# ML estimates for materials that may not exist

ML-r2SCAN+U shifted to the HSE06 gap gives Ca1 F4 Mn1 in P6₃mc a predicted E_onset − E_g of 1.26 eV.
ML-r2SCAN shifted to the HSE06 gap gives F8 K3 Tc1 in P6₃mc a predicted E_onset − E_g of 0.49 eV.
ML-r2SCAN+rVV10 shifted to the HSE06 gap gives Ba₂Li₇H₁₁C₁₁N₂ in Cm a predicted E_onset − E_g of 0.32 eV.
ML-r2SCAN shifted to the HSE06 gap predicts that LaWN3 in Ama2 has a predicted E_onset − E_g of 0.51 eV.
ML-r2SCAN+U shifted to the HSE06 gap gives F3 Ni2 O1 in Imma a predicted E_onset − E_g of 0.21 eV.
ML-r2SCAN shifted to the HSE06 gap gives K7 Mo3 O29 Pt6 U3 in C2/c a predicted E_onset − E_g of 0.08 eV.
ML-r2SCAN shifted to the HSE06 gap gives K1 O15 Rb1 Ta5 Yb1 in I4̄m2 a predicted E_onset − E_g of 0.20 eV.
ML-r2SCAN+rVV10 shifted to the HSE06 gap gives Cl6 Pa1 Tl1 in C2/c a predicted E_onset − E_g of 0.24 eV.
ML-r2SCAN+U shifted to the HSE06 gap predicts that Ca1 La2 O5 V1 in P1 has a predicted E_onset − E_g of 0.18 eV.
ML-r2SCAN+rVV10 shifted to the HSE06 gap gives C13 F13 N3 O2 in P2₁ a predicted E_onset − E_g of 0.04 eV.
ML-r2SCAN shifted to the HSE06 gap gives F6 Ra1 Re1 in R3̄m a predicted E_onset − E_g of 0.32 eV.
ML-r2SCAN shifted to the HSE06 gap predicts that Gd2Ti2O5Se2 in I4/mmm has a predicted E_onset − E_g of 0.59 eV.